Surrogate-model predictions

Q: What does ML-predicted HSE06 give for F at an interstitial site next to the N-on-Si substitution in 4H-SiC?
A: The energy lowering upon pairing, N_Si(+1) + F_i(-1) → N_Si–F_i(0) is 1.57 eV.

Task: estimate the ML-r2SCAN result for Y on the Be site paired with a Be vacancy in the -1 charge state in BeO (wurtzite).
Answer: rate-limiting migration barrier 2.45 eV